Surrogate-model predictions

1. L12 TmIn<sub>3</sub> (110)/tetragonal TaAs (001) interface: surrogate r²SCAN+rVV10 work of separation 2.88 J/m²
2. cubic LaRh<sub>2</sub> (110)/hexagonal ScB<sub>2</sub> (10-11) interface: surrogate r²SCAN+rVV10 work of separation 3.46 J/m²
3. L12 ScRh<sub>3</sub> (100)/tetragonal MnIr (110) interface: surrogate r²SCAN+rVV10 work of separation 4.89 J/m²
4. fcc Cu (110)/cubic RuAl (110) interface: surrogate r²SCAN+rVV10 work of separation 3.47 J/m²
5. Pm-3m ScPt3(110) on F-43m YPtSb(110): surrogate r²SCAN+rVV10 (remark: this method failed a lab check: work of separation) work of separation 3.12 J/m²
6. P42/mnm CrO2(101) on I4/mmm In(001): surrogate r²SCAN+rVV10 work of separation 1.5 J/m²
7. La (001)/Ta<sub>2</sub>B (101) stack: surrogate r²SCAN+rVV10 (remark: this method has passed no lab check, and failed one on pairs that react) work of separation 3.13 J/m²
8. Cmcm BaPd(111) on Pnnm In4Se3(100): surrogate r²SCAN+rVV10 (remark: this method failed a lab check: work of separation) work of separation 1.47 J/m²
9. Pm-3m ZrRh3(100) on P4mm BaTiO3(100): surrogate r²SCAN+rVV10 (remark: this method failed a lab check: work of separation) work of separation 3.04 J/m²
10. Cmcm TaB(010) on Ibam V6Si5(011): surrogate r²SCAN+rVV10 work of separation 4.8 J/m²
11. hexagonal Hf<sub>5</sub>Si<sub>3</sub> (0001)/orthorhombic PbBr<sub>2</sub> (001) interface: surrogate r²SCAN+rVV10 (remark: this method failed a lab check: work of separation) work of separation 1.79 J/m²
12. TiAl3-type NbGa<sub>3</sub> (001)/hexagonal YGa<sub>2</sub> (10-11) interface: surrogate r²SCAN+rVV10 work of separation 2.51 J/m²
13. cubic YIr<sub>2</sub> (100)/fcc Cu (110) interface: surrogate r²SCAN+rVV10 work of separation 3.42 J/m²
14. body-centered cubic W (110)/monoclinic TaAs<sub>2</sub> (10-1) interface: surrogate r²SCAN+rVV10 work of separation 3 J/m²
15. hexagonal ScB<sub>2</sub> (0001)/hexagonal Ti<sub>2</sub>GaC (0001) interface: surrogate r²SCAN+rVV10 work of separation 8.99 J/m²
16. cubic SrTl (110)/cubic LaH<sub>2</sub> (111) interface: surrogate r²SCAN+rVV10 work of separation 1.04 J/m²
17. cubic CoSi<sub>2</sub> (110)/orthorhombic Sc<sub>2</sub>Se<sub>3</sub> (001) interface: surrogate r²SCAN+rVV10 (remark: this method failed a lab check: work of separation) work of separation 1.23 J/m²
18. tetragonal YSi<sub>2</sub> (101)/tetragonal Pd<sub>4</sub>S (100) interface: surrogate r²SCAN+rVV10 work of separation 3.66 J/m²
19. trigonal Sc<sub>2</sub>C (01-11)/body-centered cubic Mo (111) interface: surrogate r²SCAN+rVV10 work of separation 3.08 J/m²
20. L12-ordered CuAu<sub>3</sub> (111)/corundum-type Cr<sub>2</sub>O<sub>3</sub> (0001) interface: surrogate r²SCAN+rVV10 (remark: this method failed a lab check: work of separation) work of separation 1.44 J/m²
21. cubic Fe (110)/cubic Ge (110) interface: surrogate r²SCAN+rVV10 (remark: this method failed a lab check: work of separation) work of separation 3.1 J/m²
22. Ga (010)/Mg-terminated KMgF<sub>3</sub> (001) stack: surrogate r²SCAN+rVV10 (remark: this method failed a lab check: a work of adhesion's change between two substrates) work of separation 0.3 J/m²
23. tetragonal Hf<sub>2</sub>Si (001)/orthorhombic InI (010) interface: surrogate r²SCAN+rVV10 (remark: this method failed a lab check: work of separation) work of separation 1.79 J/m²
24. P42/nmc HgI2(001) on P42/mnm MnF2(100): surrogate r²SCAN+rVV10 work of separation 0.2 J/m²